MgCd2Ag2P2Se9 (space group P-1) was studied in ML-r2SCAN+rVV10, where its estimated band gap equals 1.57 eV.

Within ML-DFT (r2SCAN), VP<sub>3</sub>Ru<sub>2</sub>O<sub>12</sub> (space group #65) is found to have an estimated band gap of 0.07 eV.